Throughout this document, values are a machine-learned model's estimates of what the named functional would produce, not calculations or measurements. Some random noise has been added.

Applied to an extra titanium atom between lattice sites at the Si(110) face beneath a layer of TaGe2 (CrSi2 type) (remark: an idealized interface), surrogate r2SCAN meta-GGA gives the segregation energy per dopant atom as about -2.27 eV.
As for one nitrogen atom in place of a host Si atom at the interface between VGe2 and Si(110) (remark: an idealized interface), the interface segregation energy with surrogate r2SCAN meta-GGA comes out at -1.97 eV.
Next is sulfur on a host lattice site located at the SiGe(100)/a-Hf0.7Al0.3O1.59N0.18 boundary (remark: an idealized interface; a learned potential made the glass), where surrogate r2SCAN meta-GGA puts the dopant segregation energy (positive if the dopant prefers the semiconductor interior to every interface site) at about -1.38 eV.
System: one carbon atom in place of a host Si atom at the PdCu3/Si(110) interface (remark: an idealized interface); functional: surrogate r2SCAN meta-GGA; segregation energy per atom (most stable interface position minus a position inside the semiconductor): -0.6 eV.
For ruthenium at an interstitial site at the buried interface of Sr-covered Si(111) (remark: an idealized interface), the segregation energy (dopant energy at the best interface site minus that inside the semiconductor) at the surrogate r2SCAN meta-GGA level of theory is -1.9 eV.
Evaluating the segregation energy (final minus initial energy as the dopant leaves the semiconductor interior for the best interface site) for molybdenum at an interstitial site sitting between the Ni3Sn4 film and the Si(111) surface (remark: an idealized interface) with surrogate r2SCAN meta-GGA gives -2.6 eV.
Checked the surrogate r2SCAN meta-GGA segregation energy (dopant energy at the best interface site minus that inside the semiconductor) for one antimony atom in place of a host Ge atom at the interface that Ge(100) forms with Mo2N (relaxed from COD 1541975) (remark: an idealized interface) and got -0.9 eV.
Density functional theory with surrogate r2SCAN meta-GGA puts the segregation energy (energy change on moving the dopant from inside the semiconductor to its most stable interface site) for antimony at a site normally held by Si at the Si(100) face beneath a layer of BeAu (remark: an idealized interface) at -0.9 eV.
For a single selenium atom replacing Si sitting between the In film and the SiGe(100) surface (remark: an idealized interface), the interfacial segregation energy (energy at the preferred interface site, taking the semiconductor interior as zero) at the surrogate r2SCAN meta-GGA level of theory is about -1.0 eV.
Checked the surrogate r2SCAN meta-GGA interfacial segregation energy (energy at the preferred interface site, taking the semiconductor interior as zero) for one nitrogen atom in place of a host Si atom at the Ga/Si(100) interface (remark: an idealized interface) and got about -2.2 eV.
We consider an interface between Li (bcc) and SiGe(110) containing substitutional tellurium on the Si site (remark: an idealized interface), for which the surrogate r2SCAN meta-GGA interfacial dopant segregation energy is about -2.6 eV.
The surrogate r2SCAN meta-GGA functional places the dopant segregation energy (positive if the dopant prefers the semiconductor interior to every interface site) for RhBi on Si(100) with an extra fluorine atom between lattice sites at the interface (remark: an idealized interface) at -1.1 eV.
In this work, the segregation energy (final minus initial energy as the dopant leaves the semiconductor interior for the best interface site) for beryllium on a host lattice site sitting between the Ti3Rh5 film and the Si(111) surface (remark: an idealized interface) at the surrogate r2SCAN meta-GGA level is -1.6 eV.
Within the surrogate r2SCAN meta-GGA approximation, the solute segregation energy (energy with the dopant at its preferred interface site less that with it in the semiconductor) for a single nitrogen interstitial located at the SiGe(100)/Na (bcc) boundary (remark: an idealized interface) takes the value -1.9 eV.
Going by surrogate r2SCAN meta-GGA, the interfacial segregation energy for an interface between CoSi2 and SiGe(100) containing a single vanadium interstitial (remark: an idealized interface) should be about -3.5 eV.
This section concerns the Hf5Si3/Si(111) heterointerface hosting the Ta_i defect (remark: an idealized interface), whose segregation energy (energy change on moving the dopant from inside the semiconductor to its most stable interface site) in surrogate r2SCAN meta-GGA is -3.0 eV.
This section concerns the vanadium interstitial at the plane of contact between ScZn and Si(100) (remark: an idealized interface), whose dopant segregation energy (positive if the dopant prefers the semiconductor interior to every interface site) in surrogate r2SCAN meta-GGA is -3.2 eV.
